Predictions of a model fitted to DFT for known or invented materials (not first-principles results).

Calculations on amorphous SiO<sub>2</sub>/HfO<sub>2</sub> with a mixed-oxide dipole layer (75% Mo, 25% Si) with ML-r2SCAN (remark: a learned potential made the glass; this method failed a lab check; the HfO2 is largely crystalline) yield a Vth change of -0.20 V. Calculations on amorphous SiO<sub>2</sub>/HfO<sub>2</sub> with a mixed-oxide dipole layer (75% B, 25% Th) with ML-r2SCAN (remark: a learned potential made the glass; this method failed a lab check; the HfO2 is largely crystalline) yield a Vth change of -0.26 V. With ML-r2SCAN, we obtain for amorphous SiO<sub>2</sub>/HfO<sub>2</sub> with a mixed-oxide dipole layer (75% Pr, 25% Cs) (remark: a learned potential made the glass; this method failed a lab check; the HfO2 is largely crystalline) a Vth change of -0.93 V. With ML-r2SCAN, we obtain for amorphous SiO<sub>2</sub>/HfO<sub>2</sub> with a mixed-oxide dipole layer (75% Sn, 25% In) (remark: a learned potential made the glass; this method failed a lab check; the HfO2 is largely crystalline) a Vth change of -0.04 V. With ML-r2SCAN, we obtain for amorphous SiO<sub>2</sub>/HfO<sub>2</sub> with a mixed-oxide dipole layer (75% Ga, 25% Be) (remark: a learned potential made the glass; this method failed a lab check; the HfO2 is largely crystalline) a Vth change of 0.13 V. Calculations on amorphous SiO2/HfO2 with an oxide layer of 75% Sm and 25% Nb with ML-r2SCAN (remark: a learned potential made the glass; this method failed a lab check; the HfO2 is largely crystalline) yield a Vth change of -0.36 V. Calculations on amorphous SiO2/HfO2 with an oxide layer of Nb with ML-r2SCAN (remark: a learned potential made the glass; this method failed a lab check; the HfO2 is largely crystalline) yield a Vth change of -0.24 V. With ML-r2SCAN, we obtain for amorphous SiO2/HfO2 with an oxide layer of 75% Ho and 25% Ac (remark: a learned potential made the glass; this method failed a lab check; the HfO2 is largely crystalline) a Vth change of -0.41 V. Calculations on amorphous SiO<sub>2</sub>/HfO<sub>2</sub> with a mixed-oxide dipole layer (75% Pm, 25% Li) with ML-r2SCAN (remark: a learned potential made the glass; this method failed a lab check; the HfO2 is largely crystalline) yield a Vth change of -0.67 V. With ML-r2SCAN, we obtain for amorphous SiO<sub>2</sub>/HfO<sub>2</sub> with a mixed-oxide dipole layer (75% Ge, 25% Sn) (remark: a learned potential made the glass; this method failed a lab check; the HfO2 is largely crystalline) a Vth change of -0.08 V. Calculations on amorphous SiO<sub>2</sub>/HfO<sub>2</sub> with a mixed-oxide dipole layer (75% In, 25% Po) with ML-r2SCAN (remark: a learned potential made the glass; this method failed a lab check; the HfO2 is largely crystalline) yield a Vth change of -0.44 V. Calculations on a-SiO<sub>2</sub>/TmO_x/a-HfO<sub>2</sub> (10.9×10¹⁴ Tm atoms/cm² in the interlayer) with ML-r2SCAN (remark: a learned potential made the glass; this method failed a lab check; the HfO2 is largely crystalline) yield a Vth change of -0.24 V. With ML-r2SCAN, we obtain for amorphous SiO<sub>2</sub>/HfO<sub>2</sub> with a mixed-oxide dipole layer (75% Ag, 25% Al) (remark: a learned potential made the glass; this method failed a lab check; the HfO2 is largely crystalline) a Vth change of -0.80 V. Calculations on amorphous SiO<sub>2</sub>/HfO<sub>2</sub> with a dipole layer of Sn oxide with ML-r2SCAN (remark: a learned potential made the glass; this method failed a lab check; the HfO2 is largely crystalline) yield a Vth change of -0.02 V. With ML-r2SCAN, we obtain for amorphous SiO<sub>2</sub>/HfO<sub>2</sub> with a mixed-oxide dipole layer (50% Be, 50% In) (remark: a learned potential made the glass; this method failed a lab check; the HfO2 is largely crystalline) a Vth change of -0.04 V. With ML-r2SCAN, we obtain for amorphous SiO<sub>2</sub>/HfO<sub>2</sub> with a mixed-oxide dipole layer (75% Bi, 25% Ce) (remark: a learned potential made the glass; this method failed a lab check; the HfO2 is largely crystalline) a Vth change of -0.64 V. With ML-r2SCAN, we obtain for amorphous SiO<sub>2</sub>/HfO<sub>2</sub> with a mixed-oxide dipole layer (75% Yb, 25% Mg) (remark: a learned potential made the glass; this method failed a lab check; the HfO2 is largely crystalline) a Vth change of -0.29 V. Calculations on amorphous SiO<sub>2</sub>/HfO<sub>2</sub> with a mixed-oxide dipole layer (75% Mo, 25% Dy) with ML-r2SCAN (remark: a learned potential made the glass; this method failed a lab check; the HfO2 is largely crystalline) yield a Vth change of -0.24 V. Calculations on amorphous SiO2/HfO2 with an oxide layer of 50% Ga and 50% V with ML-r2SCAN (remark: a learned potential made the glass; this method failed a lab check; the HfO2 is largely crystalline) yield a Vth change of -0.02 V. With ML-r2SCAN, we obtain for amorphous SiO<sub>2</sub>/HfO<sub>2</sub> with a mixed-oxide dipole layer (50% P, 50% Li) (remark: a learned potential made the glass; this method failed a lab check; the HfO2 is largely crystalline) a Vth change of -0.74 V. Calculations on amorphous SiO<sub>2</sub>/HfO<sub>2</sub> with a dipole layer of Bi oxide with ML-r2SCAN (remark: a learned potential made the glass; this method failed a lab check; the HfO2 is largely crystalline) yield a Vth change of -0.72 V. With ML-r2SCAN, we obtain for amorphous SiO2/HfO2 with an oxide layer of 75% Na and 25% Yb (remark: a learned potential made the glass; this method failed a lab check; the HfO2 is largely crystalline) a Vth change of -1.34 V. With ML-r2SCAN, we obtain for amorphous SiO<sub>2</sub>/HfO<sub>2</sub> with a mixed-oxide dipole layer (50% Tb, 50% Sr) (remark: a learned potential made the glass; this method failed a lab check; the HfO2 is largely crystalline) a Vth change of -0.84 V. Calculations on amorphous SiO2/HfO2 with an oxide layer of 50% Pa and 50% Ce, at 10.9×10¹⁴ cations/cm² with ML-r2SCAN (remark: a learned potential made the glass; this method failed a lab check; the HfO2 is largely crystalline) yield a Vth change of -0.42 V.